The numbers that follow are not calculations or measurements: all are machine-learned estimates of what the specified method would give. Some random noise has been added.

The predicted interface segregation energy for Zr at an interstitial site at the cobalt monosilicide (FeSi type)/silicon(111) interface (remark: an idealized interface), using ML-DFT (r2SCAN), is -3.4 eV.
Within ML-DFT (r2SCAN), the segregation energy (dopant energy at the best interface site minus that inside the semiconductor) for Co at an interstitial site at the interface between nickel germanide and germanium(111) (remark: an idealized interface) comes to -2.14 eV.
The short answer is that the ML-hybrid DFT (HSE06) total binding energy (fully separated minus clustered, neutral charge states throughout) for the TeGa2V cluster in diamond cubic Si (#227) is 5.6 eV.
Next is ruthenium(0001)/ruthenium dioxide (110) with 11.9 atoms of H per square nanometre between film and substrate (remark: this method has passed no lab check, and failed one on pairs that react), where ML-r²SCAN+rVV10 puts the relaxed work of separation at 1.2 J/m^2.
The ML-DFT (r2SCAN) prediction for the best-site segregation energy of interstitial B in the interfacial region of magnesium/silicon(110) (remark: an idealized interface) is about -2.94 eV.
With the ML-r²SCAN+rVV10 functional, the film-substrate work of separation (including relaxation, with the impurity remaining on the surface where it is more stable) for the indium(101)/disilicon dinitride oxide (010) junction incorporating 10.5 Ti atoms per square nanometre (remark: this method failed its lab check) works out to about 2.6 J/m^2.
For a system consisting of a complex of the vanadium interstitial and the niobium interstitial in zinc-blende Si0.5Ge0.5 (F-43m, No. 216, an ordered alloy), the ML-hybrid DFT (HSE06) E_bind (energy released on pairing) for neutral defects is about 0.5 eV.
With exchange and correlation described by ML-hybrid DFT (HSE06), the E_bind (neutral pair from neutral constituents, positive = bound) for Si on As's site next to interstitial Ta in zinc-blende GaAs (F-43m) is about 1.80 eV.
[ML-hybrid DFT (HSE06)] The binding energy for C on the Se sublattice in the first coordination shell of an added Ti atom on top of the layer in monolayer tungsten diselenide (remark: all defects neutral) is 2.9 eV.
